Estimated by a model fitted to DFT

At the surrogate r2SCAN+rVV10 level, a V3Si(110) (Pm-3n)/NbAu2(10-11) (P6/mmm) stack shows a work of separation of 4.19 J/m².